NaNH2 (100) (P2_1/m), from the bulk band edges / ML-r²SCAN+rVV10 / ionization potential: 4.06 eV
YNdS3 (111) (Pnma), from the bulk band edges / ML-HSE06 (remark: 4f levels left out) / ionization potential: 5.86 eV
MgS (P63mc), (21-30) surface, from the bulk band edges / ML-r2SCAN / ionization potential: 6.81 eV
C14H20O3S (010) (C2), from the bulk band edges / ML-HSE06 / ionization potential: 5.93 eV
Pd2GeO4 (110) (Pnma), from the bulk band edges / ML-HSE06 / ionization potential: 7.09 eV
Sr2Zr7O16 (R-3), (11-23) surface, from the bulk band edges / ML-HSE06 / ionization potential: 7.38 eV
LaInAsO (0001) (R-3m), from the bulk band edges / ML-HSE06 / ionization potential: 3.64 eV
KRb3Zr8N12 (001) (P-1), from the bulk band edges / ML-HSE06 / ionization potential: 1.72 eV
Cs2BeSnTe4 (011) (Fddd), from the bulk band edges / ML-r²SCAN+rVV10 / ionization potential: 4.31 eV
Gd5Al3Co2Te5O30 (100) (P2_1/m), from the bulk band edges / ML-HSE06 / ionization potential: 7.31 eV
RbMnF4·H2S (11-1) (C2/c), from the bulk band edges / ML-HSE06 / ionization potential: 6.35 eV
AgLa2HO3 (101) (Immm), from the bulk band edges / ML-r2SCAN / ionization potential: 4.20 eV
K2LiNpS4 (111) (P2/m), from the bulk band edges / ML-HSE06 / ionization potential: 5.14 eV
CuMg2(PO4)2 (001) (P-1), from the bulk band edges / ML-HSE06 / ionization potential: 8.51 eV
Rb3Pd2Cl7 (010) (Ccce), from the bulk band edges / ML-r²SCAN+rVV10 / ionization potential: 5.02 eV
Na3LiNp2O6 (010) (P-1), from the bulk band edges / ML-r2SCAN / ionization potential: 2.65 eV
BaSb2O6 (100) (P4_2/mnm), from the bulk band edges / ML-HSE06 / ionization potential: 8.47 eV
KCoO2 (P63/mmc), (21-31) surface, from the bulk band edges / ML-r²SCAN+U / ionization potential: 3.59 eV
C11H10O3 (P21), (111) surface, from the bulk band edges / ML-HSE06 / ionization potential: 6.29 eV
PbMgGa2N4 (110) (I-42m), from the bulk band edges / ML-HSE06 / ionization potential: 5.96 eV
RbBeNbO4 (100) (Pna2_1), from the bulk band edges / ML-HSE06 / ionization potential: 7.26 eV
Ba3Ga3SbGe2O14 (10-10) (P321), from the bulk band edges / ML-r2SCAN / ionization potential: 6.73 eV
C18H17IO3 (001) (P2_1), from the bulk band edges / ML-r²SCAN+rVV10 / ionization potential: 5.38 eV
CoAuF6 (010) (P-1), from the bulk band edges / ML-r²SCAN+U+rVV10 / ionization potential: 9.47 eV
BeTe (10-10) (P6_3mc), from the bulk band edges / ML-HSE06 / ionization potential: 5.52 eV
In2GeTe (110) (I-42d), from the bulk band edges / ML-r²SCAN+rVV10 / ionization potential: 4.84 eV
MgCr2Se4 (20-1) (C2/m), from the bulk band edges / ML-HSE06 / ionization potential: 5.71 eV
ZnNi3O4 (P4/mmm), (001) surface, from the bulk band edges / ML-r²SCAN+U / ionization potential: 4.80 eV
Rb2In2B2Ta4O16(OH)2 (010) (P-1), from the bulk band edges / ML-HSE06 / ionization potential: 6.73 eV
NaSr4Si4N8F (C2/c), (101) surface, from the bulk band edges / ML-r2SCAN / ionization potential: 3.45 eV
PbSnS2 (113) (P2_1/m), from the bulk band edges / ML-r²SCAN+rVV10 / ionization potential: 4.73 eV
Er(OH)Se (20-1) (C2/m), from the bulk band edges / ML-HSE06 (remark: 4f levels left out) / ionization potential: 5.53 eV